# ML estimates for known or invented materials (not first-principles results)

When the Ag-In compound Ag$_3$In [Pmma] is calculated with ML-r2SCAN (remark: without LO-TO splitting), the highest zone-center phonon frequency is 154 cm-1.
We ran ML-r2SCAN on Cu$_2$Ru$_3$O$_8$ (copper ruthenium oxide) [C2/m] (remark: without LO-TO splitting) and found that its highest zone-center phonon frequency is 670 cm-1.
We ran ML-r2SCAN on Ge$_4$Se$_2$Br$_3$Cl [Pm] (remark: without LO-TO splitting) and found that its highest zone-center phonon frequency is 250 cm-1.
When TiAsTe [Immm] is calculated with ML-r2SCAN (remark: without LO-TO splitting), the highest zone-center phonon frequency is 284 cm-1.
When Sb$_{14}$Se$_3$S$_{18}$ [P$\bar{1}$] is calculated with ML-r2SCAN+rVV10 (remark: without LO-TO splitting), the highest zone-center phonon frequency is 341 cm-1.
When CuMg$_2$IrO$_6$ (copper magnesium iridium oxide) [P1] is calculated with ML-r2SCAN (remark: without LO-TO splitting), the highest zone-center phonon frequency is 714 cm-1.
When La$_3$AgO$_6$ (lanthanum silver oxide) [P2/m] is calculated with ML-r2SCAN (remark: without LO-TO splitting), the highest zone-center phonon frequency is 589 cm-1.
We ran ML-r2SCAN+U on LaMoO$_4$ (lanthanum molybdenum oxide) [C2/c] (remark: without LO-TO splitting) and found that its highest zone-center phonon frequency is 795 cm-1.
We ran ML-r2SCAN+rVV10 on ZrBe3Ga3Ag11Te15 [P1] (remark: without LO-TO splitting) and found that its highest zone-center phonon frequency is 453 cm-1.
When In$_2$Ge$_3$SeS$_4$ [Cc] is calculated with ML-r2SCAN (remark: without LO-TO splitting), the highest zone-center phonon frequency is 319 cm-1.
When Sc8Sb3Te9As4 [P1] is calculated with ML-r2SCAN+rVV10 (remark: without LO-TO splitting), the highest zone-center phonon frequency is 262 cm-1.
When FeTi$_2$S$_2$(AsS$_4$)$_2$ [P2$_1$/c] is calculated with ML-r2SCAN+U (remark: without LO-TO splitting), the highest zone-center phonon frequency is 468 cm-1.
When ZrCdSi$_2$O$_7$ [C2] is calculated with ML-r2SCAN+U (remark: without LO-TO splitting), the highest zone-center phonon frequency is 1048 cm-1.
When K$_5$Mn$_3$Sb$_2$O$_{10}$ [P1] is calculated with ML-r2SCAN+U (remark: without LO-TO splitting), the highest zone-center phonon frequency is 682 cm-1.
We ran ML-r2SCAN+U on Sr8Sc4Bi3AuO24 [Cmmm] (remark: without LO-TO splitting) and found that its highest zone-center phonon frequency is 763 cm-1.
When Lu$_2$WO$_6$ (lutetium tungsten oxide) [I$\bar{4}$2m] is calculated with ML-r2SCAN (remark: without LO-TO splitting), the highest zone-center phonon frequency is 919 cm-1.
When ordered Li$_{1.5}$Na$_{0.5}$S [R$\bar{3}$m] is calculated with ML-r2SCAN (remark: without LO-TO splitting), the highest zone-center phonon frequency is 441 cm-1.
When Ba$_6$Ni$_3$BiSb$_2$O$_{18}$ [P2$_1$/c] is calculated with ML-r2SCAN+U (remark: without LO-TO splitting), the highest zone-center phonon frequency is 702 cm-1.
When BaRhIrO$_6$ (barium rhodium iridium oxide) [P312] is calculated with ML-r2SCAN (remark: without LO-TO splitting), the highest zone-center phonon frequency is 674 cm-1.
We ran ML-PBEsol+U on yttrium ruthenate pyrochlore (remark: without LO-TO splitting) and found that its highest zone-center phonon frequency is 698 cm-1.
When NaInP$_4$O$_{12}$ [C2/m] is calculated with ML-r2SCAN (remark: without LO-TO splitting), the highest zone-center phonon frequency is 1343 cm-1.
We ran ML-r2SCAN on Sr3MgPtO6 [P-1] (remark: without LO-TO splitting) and found that its highest zone-center phonon frequency is 636 cm-1.
When copper chromium diselenide [R3m] is calculated with ML-r2SCAN (remark: without LO-TO splitting), the highest zone-center phonon frequency is 291 cm-1.
We ran ML-r2SCAN on Na$_3$LiMo$_6$Se$_8$ (sodium lithium molybdenum selenide) [R$\bar{3}$] (remark: without LO-TO splitting) and found that its highest zone-center phonon frequency is 337 cm-1.
When trisodium arsenide [P6$_3$/mmc] is calculated with ML-r2SCAN (remark: without LO-TO splitting), the highest zone-center phonon frequency is 210 cm-1.
We ran ML-r2SCAN+U on Ba$_4$SrFeOs$_2$O$_{12}$ [P2$_1$2$_1$2$_1$] (remark: without LO-TO splitting) and found that its highest zone-center phonon frequency is 796 cm-1.
We ran ML-r2SCAN+rVV10 on SrNb$_5$O$_{13}$ (strontium niobium oxide) [Pbcm] (remark: without LO-TO splitting) and found that its highest zone-center phonon frequency is 882 cm-1.
We ran ML-r2SCAN0 on calcium metaplumbate [R3c] (remark: without LO-TO splitting) and found that its highest zone-center phonon frequency is 613 cm-1.
We ran ML-r2SCAN on RbF·Na$_2$O [Pnma] (remark: without LO-TO splitting) and found that its highest zone-center phonon frequency is 426 cm-1.
We ran ML-r2SCAN on PtAlNbO$_6$ (platinum aluminum niobium oxide) [P$\bar{4}$m2] (remark: without LO-TO splitting) and found that its highest zone-center phonon frequency is 819 cm-1.
When ZrSnGeO$_6$ [P321] is calculated with ML-r2SCAN+U (remark: without LO-TO splitting), the highest zone-center phonon frequency is 773 cm-1.
When Bi$_3$Pd$_2$Zn$_2$As$_4$ (bismuth palladium zinc arsenide) [P6/mmm] is calculated with ML-r2SCAN (remark: without LO-TO splitting), the highest zone-center phonon frequency is 218 cm-1.